Machine-learning estimates, not calculations

HfO2 (Pca21), nearest-neighbour pair of an interstitial O atom and one Lu atom in place of a host Hf atom by ML-predicted HSE06 → binding energy with the Fermi level at mid-gap 0.07 eV